Estimated by a model fitted to DFT

Within ML-predicted r2SCAN+rVV10, Nb (111) (Im-3m)/Ta2Ni (101) (I4/mcm) is found to have a work of separation W_sep of 5.27 J/m².
Within ML-predicted r2SCAN+rVV10, Ta2B (001) (I4/mcm)/RuP2 (101) (Pnnm) (remark: this method failed a lab check: work of separation) is found to have a work of separation W_sep of 5.4 J/m².
Within ML-predicted r2SCAN+rVV10, BaMoO3 (111) (Pm-3m)/Ag (100) (Fm-3m) is found to have a work of separation W_sep of 2.04 J/m².
YGe3 (021) (Cmcm)/TlBr (110) (Pm-3m) was studied in ML-predicted r2SCAN+rVV10 (remark: this method failed a lab check: work of separation), where its work of separation W_sep equals 0.6 J/m².